Estimates, from a fitted model

It is well established that the ML-estimated hardness of Ca0.8565La0.0745Mg2.061Al0.008 is 2.17 GPa.

Input parameters for rhombohedral Co3N (R-3c, No. 167): ML-estimated Vickers hardness = 5.8 gigapascals